Rough figures, taken from calculations and perturbed at random

According to approximate hybrid DFT (HSE06), a nearest-neighbor Pt_Si–Sb_Si pair in silicon (Si) has a binding energy (positive if they attract) (Pt_Si(-1) + Sb_Si(+1) + e⁻ → Pt_Si–Sb_Si(-1)) of 0.11 eV.
At the approximate hybrid DFT (HSE06) level, a nearest-neighbor La_Zr–Sr_Zr pair in monoclinic zirconium dioxide (remark: the host may rearrange around La_Zr–Sr_Zr(0); the host may rearrange around Sr_Zr(0)) shows a binding energy (positive if they attract) (between neutral defects) of 0.69 eV.